Compound; Symmetry; Functional; Bulk modulus B [GPa]
TiGa8O14; Pmc21; ML-r²SCAN; 139
La6As5P; C2/m; ML-r2SCAN+rVV10; 72
Pt2K2Rb7C4I5; P21/m; ML-r2SCAN+rVV10; 20.0
Pu6C2AsS3; C2/m; ML-r²SCAN; 83
MnCsO4; I41/a; ML-r²SCAN; 17.6
Ti12P3N9O4; Cm; ML-PBEsol; 176
SnCu6Zn3; P21/m; ML-r²SCAN; 124
Ga4La4Ba3Ge5O3; I41md; ML-r²SCAN; 63
NaIO3; R3c; ML-r²SCAN; 31.9
YbCdHf; P-62m; ML-r²SCAN; 64
Al31NiO48; R3; ML-r²SCAN; 254
TiScH4; R-3m; ML-r2SCAN+rVV10; 121
Mg6Fe3Si2Rh4; C2/m; ML-r²SCAN; 107
FeMg2SrH8; P-3m1; ML-r²SCAN; 61
Cu3HgMg4S8; P-4; ML-r2SCAN+rVV10; 69
Al3MgZr4B16; Pmm2; ML-r²SCAN; 208